Surrogate-model predictions

R3m InSe(0001) on I-42d SiO2(001)
functional: ML-predicted r2SCAN+rVV10
work of separation W_sep: 0.58 J m⁻²

I4/mmm In(110) on P63/mmc Pm(0001)
functional: ML-predicted r2SCAN+rVV10
work of separation W_sep: 2.1 J m⁻²

orthorhombic AgCd2GaS4(110) with a tetragonal Bi2O2Se(112) overlayer
functional: ML-predicted r2SCAN+rVV10
work of separation W_sep: 0.53 J m⁻²

orthorhombic Ba3GeO(010) with a tetragonal Tb2O2Te(102) overlayer
functional: ML-predicted r2SCAN+rVV10
work of separation W_sep: 1.04 J m⁻²

orthorhombic Ni2Si(100) with an orthorhombic CuSe2(010) overlayer
functional: ML-predicted r2SCAN+rVV10
work of separation W_sep: 2.11 J m⁻²

orthorhombic CaNb2O6(100) with a cubic LuMg(110) overlayer
functional: ML-predicted r2SCAN+rVV10
remark: this method failed a lab check: work of separation
work of separation W_sep: 1.5 J m⁻²

hexagonal Pm(0001) with a cubic SrHg(110) overlayer
functional: ML-predicted r2SCAN+rVV10
work of separation W_sep: 1.56 J m⁻²

cubic PmPo(100) with a hexagonal TiB2(10-11) overlayer
functional: ML-predicted r2SCAN+rVV10
work of separation W_sep: 1.69 J m⁻²

R-3m Ti8C5(01-12) on I4/mcm SrS2(001)
functional: ML-predicted r2SCAN+rVV10
remark: this method failed a lab check: work of separation
work of separation W_sep: 3.22 J m⁻²

cubic Nb(100) with a tetragonal RuO2(101) overlayer
functional: ML-predicted r2SCAN+rVV10
work of separation W_sep: 4.9 J m⁻²

tetragonal CaCrO4(100) with a tetragonal ZnSnSb2(101) overlayer
functional: ML-predicted r2SCAN+rVV10
work of separation W_sep: 0.53 J m⁻²

cubic LaRh2(111) with a hexagonal Er(0001) overlayer
functional: ML-predicted r2SCAN+rVV10
work of separation W_sep: 2.93 J m⁻²